| Compound | Space group | Method | low-frequency dielectric constant |
|---|---|---|---|
| triclinic Na3Mg(CO3)(AsO4) | #2 | ML-r²SCAN | 6.9 |
| trigonal Ba5Mg3Co5GeO19 | #164 | ML-r2SCANh | 16.2 |